Estimated by a model fitted to DFT

{"compound": "HfB2 (10-11)/orthorhombic CsPbBr3 (010)", "method": "ML-estimated r2SCAN+rVV10", "remark": "this method failed a lab check: work of separation", "ideal work of separation [J/m²]": 1}
{"compound": "BaSnO3 (100)/NiCl2 (0001)", "method": "ML-estimated r2SCAN+rVV10", "ideal work of separation [J/m²]": 0.4}